These calculated values have been blurred a little, so none is exact.

The approximate DFT-r2SCAN result for the work of separation W_sep without relaxation of crystalline NbTiC2/amorphous ZrO2, with 7 O/nm² at the interface (remark: a learned potential made the glass) is 2.61 J/m2.
Modelling 1L-HfS2 in contact with NbS2 with approximate r2SCAN+rVV10, one finds that the ideal work of separation (unrelaxed) is about 0.4 J/m2.
Q: What is the approximate DFT-r2SCAN work of separation W_sep without relaxation for crystalline W3YC4 on amorphous Al2O3 with 7 O/nm² between them (remark: a learned potential made the glass)? A: about 1.94 J/m2.
The short answer is that the approximate r2SCAN+rVV10 ideal work of separation (unrelaxed) for 1L-TiS3 in contact with Co (0001) (remark: the sheet didn't stay whole) is about 2.5 J/m2.
[approximate DFT-r2SCAN] The work of separation W_sep without relaxation for Pd3Ta/amorphous Al2O3 (remark: a learned potential made the glass) is about 1.2 J/m2.
This section concerns NbRe/amorphous HfO2 (remark: a learned potential made the glass), whose work of separation W_sep without relaxation in approximate DFT-r2SCAN is about 2.8 J/m2.
Modelling NbRu/amorphous Al2O3 (remark: a learned potential made the glass) with approximate DFT-r2SCAN, one finds that the work of separation W_sep without relaxation is 2.2 J/m2.
In the case of monolayer PbI2 on VSe2, the ideal work of separation (unrelaxed) from approximate r2SCAN+rVV10 is about 0.3 J/m2.
Using approximate DFT-r2SCAN, we find that the work of separation W_sep without relaxation for La3Al/amorphous SiO2 (remark: a learned potential made the glass) is 2.66 J/m2.
In approximate DFT-r2SCAN, the work of separation W_sep without relaxation associated with crystalline Ru3Sc/amorphous Al2O3, with 7 O/nm² at the interface (remark: a learned potential made the glass) is 3.31 J/m2.
Entry for crystalline AuTa/amorphous HfO2, with 2 O/nm² at the interface (remark: a learned potential made the glass): approximate DFT-r2SCAN work of separation W_sep without relaxation = about 2.95 J/m2.
Approximate DFT-r2SCAN predicts the work of separation W_sep without relaxation for largely disordered WY/amorphous HfO2, with 2 O/nm² at the interface (remark: a learned potential made the glass) to be about 4.22 J/m2.
Note on Rh/amorphous SiO2 (remark: a learned potential made the glass): work of separation W_sep without relaxation with approximate DFT-r2SCAN is 0.28 J/m2.
The predicted ideal work of separation (unrelaxed) for 1L-ZrS2 in contact with Mo (111) (remark: the sheet didn't stay whole), using approximate r2SCAN+rVV10, is 2.74 J/m2.
